Estimated by a model fitted to DFT

Q: What does ML-estimated r2SCAN+rVV10 give for PdSb₂(111) on WB₂(0001)?
A: The W_sep is 3.1 J m-2.

Task: estimate the ML-estimated r2SCAN+rVV10 result for LaSeF(101̄0) on CaCN₂(011̄2).
Answer: W_sep 0.5 J m-2